Estimated by a model fitted to DFT

| Formula | Functional | Remark | Work of separation W_sep [J/m^2] |
|---|---|---|---|
| TmIn3(110) (Pm-3m) on top of ScSe(100) (Fm-3m) | ML-estimated r²SCAN+rVV10 | - | 1.1 |
| Ni(001) on a CdF2(111) (fluorite type) substrate | ML-estimated r²SCAN+rVV10 | this method failed a lab check: a work of adhesion's change between two substrates | 1 |
| Ag(100) (Fm-3m) on top of SiC(100) (F-43m) | ML-estimated r²SCAN+rVV10 | this method failed a lab check: work of separation | 2.8 |
| TiN(100) (Fm-3m) on top of AuSn4(010) (Ccce) | ML-estimated r²SCAN+rVV10 | - | 0.9 |
| Pb(001) on In2O3(01−12) (corundum structure) | ML-estimated r²SCAN+rVV10 | this method failed a lab check: a work of adhesion's change between two substrates | 0.9 |
| Pmmn Cu3Sn(001) on I41/amd Mo2N(001) | ML-estimated r²SCAN+rVV10 | - | 2.5 |
| CuMnAs(001) (P4/nmm) on top of Ti6Ge5(010) (Ibam) | ML-estimated r²SCAN+rVV10 | - | 3 |
| LuIr2(110) (Fd-3m) on top of MgPd(110) (Pm-3m) | ML-estimated r²SCAN+rVV10 | - | 3.1 |
| Bi2Ru2O7(111) (Fd-3m) on top of CoPt(101) (P4/mmm) | ML-estimated r²SCAN+rVV10 | - | 1.8 |
| ZnGa2Te4(100) (I-4) on top of LaSeF(10-10) (P6_3/mmc) | ML-estimated r²SCAN+rVV10 | - | 0.3 |
| Na2S(110) (Fm-3m) on top of BaSb2O6(10-11) (P-31m) | ML-estimated r²SCAN+rVV10 | - | 0.8 |
| ZrW2(111) (Fd-3m) on top of TaRu(110) (P4/mmm) | ML-estimated r²SCAN+rVV10 | - | 5.8 |
| LaGa2(0001) (P6/mmm) on top of VP(10-10) (P6_3/mmc) | ML-estimated r²SCAN+rVV10 | - | 2.3 |
| VP(10-10) (P6_3/mmc) on top of Cs(100) (Im-3m) | ML-estimated r²SCAN+rVV10 | - | 1.1 |
| YNbO4(22-1) (C2/c) on top of RbLaO2(0001) (R-3m) | ML-estimated r²SCAN+rVV10 | - | 0.4 |
| LaS(100) (Fm-3m) on top of ZrS(001) (P4/nmm) | ML-estimated r²SCAN+rVV10 | - | 0.9 |
| Pt(111) on YTaO4(−111) (M′-fergusonite structure) | ML-estimated r²SCAN+rVV10 | this method failed a lab check: a work of adhesion's change between two substrates | 1.1 |
| Fddd TiGe2(111) on Immm V3B4(001) | ML-estimated r²SCAN+rVV10 | - | 3.7 |
| CuZn(110) on an OsB2(210) (ruthenium diboride type) substrate | ML-estimated r²SCAN+rVV10 | this method has passed no lab check, and failed one on pairs that react | 2.9 |
| ThN(100) (Fm-3m) on top of Mg(10-10) (P6_3/mmc) | ML-estimated r²SCAN+rVV10 | - | 1.3 |
| ZnGa2O4(100) (Fd-3m) on top of In4Se3(010) (Pnnm) | ML-estimated r²SCAN+rVV10 | - | 0.9 |
| Pt(001) on ZnTiO3(0001) (ilmenite structure) | ML-estimated r²SCAN+rVV10 | this method failed a lab check: a work of adhesion's change between two substrates | 1.2 |
| P4/mmm CoPt(100) on Pm-3n Nb3Sn(111) | ML-estimated r²SCAN+rVV10 | - | 4.8 |
| PtCoO2(0001) (R-3m) on top of KZnF3(100) (Pm-3m) | ML-estimated r²SCAN+rVV10 | this method failed a lab check: work of separation | 1.9 |